Estimates from a network trained on simulations for real and hypothetical materials (not first-principles results):

[ML-r2SCAN+rVV10] AgLaCaTe3(001) slab [P21/m], from the bulk band edges: ionization energy = 5.08 eV
[ML-DFT-r2SCAN] Sm3AlGa6N10 [P-1], (001) surface, from the bulk band edges (remark: 4f levels left out): ionization energy = 4.62 eV
[ML-DFT-HSE06] AlScO3(121) slab [Pnma], from the bulk band edges: ionization energy = 8.36 eV
[ML-DFT-HSE06] Np3KCs2O12(110) slab [P1], from the bulk band edges: ionization energy = 6.33 eV
[ML-r2SCAN+U] FeCsF3(110) slab [Cmcm], from the bulk band edges: ionization energy = 3.84 eV
[ML-r2SCAN+rVV10] C14H16Ag2F6N6O8Te2 [C2/m], (100) surface, from the bulk band edges: ionization energy = 4.57 eV
[ML-r2SCAN+rVV10] CdAg2GeTe2Se2(100) slab [C2], from the bulk band edges: ionization energy = 4.96 eV
[ML-DFT-r2SCAN] Ga4MgF14(001) slab [P1], from the bulk band edges: ionization energy = 11.39 eV
[ML-DFT-HSE06] Y2Te3(100) slab [C2/m], from the bulk band edges: ionization energy = 5.36 eV
[ML-r2SCAN+rVV10] Sr3BVS7(102) slab [Pnma], from the bulk band edges: ionization energy = 5.55 eV
[ML-DFT-HSE06] Zn3As2Se6(110) slab [I-43m], from the bulk band edges: ionization energy = 6.38 eV
[ML-DFT-HSE06] Sr5Y2Te2S6 [P-3m1], (0001) surface, from the bulk band edges: ionization energy = 6.12 eV
[ML-DFT-HSE06] MnS4(11-1) slab [C2/c], from the bulk band edges: ionization energy = 5.65 eV
[ML-DFT-HSE06] AgMgIn2V3O12 [C2/c], (010) surface, from the bulk band edges: ionization energy = 7.64 eV
[ML-DFT-HSE06] MgAl2C2 [P-3m1], (10-10) surface, from the bulk band edges: ionization energy = 3.53 eV
[ML-DFT-r2SCAN] La2O3(010) slab [C2/m], from the bulk band edges: ionization energy = 4.23 eV
[ML-r2SCAN+rVV10] PbSe2(100) slab [I-42d], from the bulk band edges: ionization energy = 5.09 eV
[ML-DFT-HSE06] K3CO3F(0001) slab [P-31m], from the bulk band edges: ionization energy = 5.20 eV
[ML-DFT-HSE06] InCd2KSe4(101) slab [I-42m], from the bulk band edges: ionization energy = 5.41 eV
[ML-DFT-r2SCAN] Ni3Ca2Te15O40(0001) slab [P-6m2], from the bulk band edges: ionization energy = 5.76 eV
[ML-r2SCAN+rVV10] Tl2MnHf2S6 [C2/m], (20-1) surface, from the bulk band edges: ionization energy = 4.63 eV
[ML-r2SCAN+U] Lu(OH)3 [R-3], (11-20) surface, from the bulk band edges: ionization energy = 6.07 eV
[ML-DFT-HSE06] InScS3(013) slab [Pnma], from the bulk band edges: ionization energy = 6.90 eV
[ML-r2SCAN+U] PbFeP2O7 [P21/c], (10-1) surface, from the bulk band edges: ionization energy = 5.53 eV